These calculated values have been blurred a little, so none is exact.

Going by approximate HSE06+SOC, the conduction band discontinuity ΔEc (positive if higher in AlP) for the GaP/AlP interface grown on Al0.1875Ga0.8125P(001) should be -0.6 eV.
The conduction band discontinuity ΔEc (positive if higher in Cd0.25Mg0.75S) that approximate HSE06+SOC assigns to the Ge/Mg0.75Cd0.25S interface grown on Ge(110) (remark: this method failed a lab check: barrier for electrons) is about 0.10 eV.
The conduction band discontinuity ΔEc (positive if higher in GaAs) obtained with approximate HSE06+SOC for the Al0.8125Ga0.1875As0.6875P0.3125/GaAs interface grown on GaAs(001) is about 0.11 eV.
For reference, the approximate HSE06+SOC conduction band discontinuity ΔEc (positive if higher in GaSb) for the InSb0.375As0.625/GaSb interface grown on GaSb(001) (remark: a layer has next to no gap) is 0.89 eV.
[approximate HSE06+SOC] The conduction band discontinuity ΔEc (positive if higher in CdSe0.0625Te0.9375) for the Cd0.4375Hg0.5625Te/CdTe0.9375Se0.0625 interface grown on CdTe(001) is 0.56 eV.
The approximate HSE06+SOC conduction band discontinuity ΔEc (positive if higher in In0.875Al0.125As) for the InP/Al0.125In0.875As interface grown on InP(110) is about -0.4 eV.
Within approximate HSE06+SOC, the conduction band discontinuity ΔEc (positive if higher in Al0.625Ga0.375As) for the In0.0625Al0.0625Ga0.875P/Ga0.375Al0.625As interface grown on GaAs(001) comes to about 0.4 eV.
For Al0.875Ga0.125As0.5625P0.4375/In0.0625Al0.3125Ga0.625P on GaAs(110), the conduction band discontinuity ΔEc (positive if higher in In0.0625Al0.3125Ga0.625P) expected from approximate HSE06+SOC is about 0.28 eV.
Approximate HSE06+SOC conduction band discontinuity ΔEc (positive if higher in CdSe0.8125Te0.1875) for the Mg0.375Cd0.625Se/CdTe0.1875Se0.8125 interface grown on Hg0.5625Cd0.4375Se(001): -0.30 eV.
Here the conduction band discontinuity ΔEc (positive if higher in GaAs0.125Sb0.875) for the InSb0.25As0.75/GaSb0.875As0.125 interface grown on InAs(001) is given by approximate HSE06+SOC as 0.7 eV.
Within the approximate HSE06+SOC approximation, the conduction band discontinuity ΔEc (positive if higher in Si) for the Ge0.6875Si0.3125/Si interface grown on Si0.5Ge0.5(001) takes the value about -0.68 eV.
For reference, the approximate dielectric-dependent hybrid+SOC conduction band discontinuity ΔEc (positive if higher in KNbO3) for the Ba0.5Sr0.5Sn0.5Ti0.5O3/KNbO3 interface grown on SrTiO3(001) (remark: this method failed a lab check: barrier for electrons) is -2.12 eV.
The table lists the approximate dielectric-dependent hybrid+SOC conduction band discontinuity ΔEc (positive if higher in PbTiO3) for La0.5Y0.5GaO3/PbTiO3 on SrTiO3(001) (remark: this method failed a lab check: barrier for electrons) as about -2.23 eV.
The predicted conduction band discontinuity ΔEc (positive if higher in BaZr0.75Hf0.25O3) for BiYO3/BaZr0.75Hf0.25O3 on BaZr0.75Hf0.25O3(001) (remark: this method failed a lab check: barrier for electrons), using approximate dielectric-dependent hybrid+SOC, is about 0.43 eV.
Density functional theory with approximate HSE06+SOC puts the conduction band discontinuity ΔEc (positive if higher in In0.6875Al0.3125As) for the AlSb0.4375As0.5625/Al0.3125In0.6875As interface grown on InP(001) at about -0.36 eV.
